Surrogate-model predictions for possibly hypothetical materials:

With ML-DFT (r2SCAN), we obtain for monoclinic Gd2 O6 Rb1 Sb1 (Cc, monoclinic) (T/K = 300) a phonon thermal conductivity of the isotopically pure crystal of 3.3 W/mK. Calculations on a substitutional phosphorus impurity at the silicon site ($\mathrm{P_{Si}}$) in monoclinic Cu2 S2 Se2 Si1 Zn1 (C2, monoclinic) with ML-r²SCAN with HSE06 band edges (remark: further charges may be stable) yield an ε(+/0) − E$_{v}$ of 1.28 eV.